{"compound": "Cu12Ni8Ru3Au4", "space_group": "I4/mmm", "method": "ML-r²SCAN", "avg. Im ε_inter for λ from 800 to 2500 nm": 59.1}
{"compound": "Mg4B4PdRh", "space_group": "C2/m, #12", "method": "ML-r²SCAN", "avg. Im ε_inter for λ from 800 to 2500 nm": 28.1}
{"compound": "SrZn2Sn", "space_group": "I4/mmm", "method": "ML-r²SCAN", "avg. Im ε_inter for λ from 800 to 2500 nm": 33.0}
{"compound": "La5ScZn3GePt12", "space_group": "P3m1, #156", "method": "ML-r²SCAN", "avg. Im ε_inter for λ from 800 to 2500 nm": 38.6}
{"compound": "Ti8Zn7InSn8", "space_group": "P4/nmm", "method": "ML-r²SCAN", "avg. Im ε_inter for λ from 800 to 2500 nm": 31.5}
{"compound": "Y4Ni3Ag", "space_group": "Pmm2", "method": "ML-r²SCAN", "avg. Im ε_inter for λ from 800 to 2500 nm": 34.2}
{"compound": "Sr2Au2Bi3", "space_group": "C2/m, #12", "method": "ML-r²SCAN", "avg. Im ε_inter for λ from 800 to 2500 nm": 37.0}
{"compound": "Ba5CaMg3", "space_group": "P63/mcm, #193", "method": "ML-r²SCAN", "avg. Im ε_inter for λ from 800 to 2500 nm": 30.0}
{"compound": "MgPd2Au10", "space_group": "Fmmm, #69", "method": "ML-r²SCAN", "avg. Im ε_inter for λ from 800 to 2500 nm": 24.4}
{"compound": "Ta5Nb4Ag2", "space_group": "C2/m, #12", "method": "ML-r²SCAN", "avg. Im ε_inter for λ from 800 to 2500 nm": 62.6}
{"compound": "InMn4As2", "space_group": "P42/mnm", "method": "ML-r²SCAN", "avg. Im ε_inter for λ from 800 to 2500 nm": 27.8}
{"compound": "HfNiGa", "space_group": "P-62m, #189", "method": "ML-r²SCAN", "avg. Im ε_inter for λ from 800 to 2500 nm": 21.4}
{"compound": "iridium triphosphide", "space_group": "Im-3, #204", "method": "ML-r²SCAN", "avg. Im ε_inter for λ from 800 to 2500 nm": 1.0}
{"compound": "Sr8Pb3Ag2", "space_group": "Cmmm, #65", "method": "ML-r²SCAN", "avg. Im ε_inter for λ from 800 to 2500 nm": 20.1}
{"compound": "Au5AlBi", "space_group": "P4/mmm, #123", "method": "ML-r²SCAN", "avg. Im ε_inter for λ from 800 to 2500 nm": 56.3}
{"compound": "LaAlNi2", "space_group": "Pnma", "method": "ML-r²SCAN", "avg. Im ε_inter for λ from 800 to 2500 nm": 42.4}